Estimates for ideal, clean interfaces

## P4/mbm Hf3Si2(100) on Pm-3m ScAl3(100)
ML-r2SCAN+rVV10 results
work of interfacial separation: 3.1 J/m²

## Pd(100)/NbC(100)
ML-r2SCAN+rVV10 results
work of interfacial separation: 3.1 J/m²

## CaZn2P2(0001)/rhombohedral InSe(0001)
ML-r2SCAN+rVV10 results
work of interfacial separation: 0.5 J/m²

## Hf(0001) on Ti-ended Ti2SC(0001) (211 MAX structure)
ML-r2SCAN+rVV10 results
remark: this method has passed no lab check, and failed one on pairs that react
work of separation (WoS): 3.9 J/m²

## cubic CuI(100)/cubic CdS(100)
ML-r2SCAN+rVV10 results
work of interfacial separation: 1.2 J/m²

## Ti5Al2C3(0001)/Hf2Ge(112)
ML-r2SCAN+rVV10 results
work of interfacial separation: 3.7 J/m²

## CoAl(110)/Rb2PbCl6(100)
ML-r2SCAN+rVV10 results
remark: this method failed a lab check: work of separation
work of interfacial separation: 0.4 J/m²

## NbPd3(112)/CuGaSe2(103)
ML-r2SCAN+rVV10 results
remark: this method failed a lab check: work of separation
work of interfacial separation: 2.2 J/m²

## P63/mmc Cd(10-10) on P63/mmc Tl(10-10)
ML-r2SCAN+rVV10 results
work of interfacial separation: 1 J/m²

## NbSi2(10-11)/Sr(10-10)
ML-r2SCAN+rVV10 results
work of interfacial separation: 2.2 J/m²

## Pb(111) on SrO-ended SrTiO3(001) (cubic perovskite structure)
ML-r2SCAN+rVV10 results
remark: this method failed a lab check: a work of adhesion's change between two substrates
work of separation (WoS): 0.5 J/m²

## Al3Sc(111) on KTaO3(110) (cubic perovskite structure)
ML-r2SCAN+rVV10 results
remark: this method failed a lab check: a work of adhesion's change between two substrates
work of separation (WoS): 1.2 J/m²

## Al3Sc(111)/Sr2TiO4(001) interface
ML-r2SCAN+rVV10 results
remark: this method failed a lab check: a work of adhesion's change between two substrates
work of separation (WoS): 1 J/m²

## Bi4Te3(10-14)/tetragonal GeO2(100)
ML-r2SCAN+rVV10 results
work of interfacial separation: 0.4 J/m²

## δ-NbN(100)/Al(111)
ML-r2SCAN+rVV10 results
work of interfacial separation: 1.7 J/m²

## Ti(0001)/CaSnO3(001) interface
ML-r2SCAN+rVV10 results
remark: this method failed a lab check: a work of adhesion's change between two substrates
work of separation (WoS): 5 J/m²

## Ni3Sn4(001)/cubic GeTe(110)
ML-r2SCAN+rVV10 results
remark: this method failed a lab check: work of separation
work of interfacial separation: 1.2 J/m²

## TaSi2(0001)/MgB2(10-11)
ML-r2SCAN+rVV10 results
work of interfacial separation: 2.9 J/m²

## Cd(0001)/B-terminated W2B(001) interface
ML-r2SCAN+rVV10 results
remark: this method has passed no lab check, and failed one on pairs that react
work of separation (WoS): 1.7 J/m²

## Na(100)/RbTmO2(10-11)
ML-r2SCAN+rVV10 results
remark: this method failed a lab check: work of separation
work of interfacial separation: 0.5 J/m²

## Pm-3m CuAu3(100) on Fm-3m VN(100)
ML-r2SCAN+rVV10 results
work of interfacial separation: 1.9 J/m²

## PtGe(101)/YPd3(110)
ML-r2SCAN+rVV10 results
work of interfacial separation: 2.9 J/m²

## I4/mmm NbGa3(112) on Fm-3m LiBr(100)
ML-r2SCAN+rVV10 results
remark: this method failed a lab check: work of separation
work of interfacial separation: 0.4 J/m²

## Fd-3m LaNi2(100) on I-4 ZnGa2Te4(100)
ML-r2SCAN+rVV10 results
remark: this method failed a lab check: work of separation
work of interfacial separation: 2 J/m²